Estimated by a model fitted to DFT

{"formula": "anatase (titania)", "case": "pair made of a Sc-on-Ti substitution and the Be interstitial", "xc": "estimated hybrid DFT (HSE06)", "remark": "shallow levels aren't counted", "(2+/1+) defect level above the top of the valence band [eV]": 0.63}
{"formula": "diamond cubic Si", "sg": "Fd-3m", "case": "P on Si's site next to interstitial H", "xc": "estimated hybrid DFT (HSE06)", "Eb (Fermi energy at the conduction band edge, positive = bound) [eV]": 0.95}
{"formula": "beta-gallia", "sg": "C2/m", "case": "pair made of a Mo-on-Ga substitution and a native Ga interstitial", "xc": "surrogate hybrid DFT (HSE06)", "Eb (Mo(Ga)× + Gaᵢ•• ⇌ (Mo(Ga)-Gaᵢ)••, positive = bound) [eV]": 0.87}
{"formula": "rock-salt magnesia", "case": "diffusion of interstitial Cl, q=+3", "xc": "ML-estimated DFT (r2SCAN)", "migration barrier [eV]": 1.52}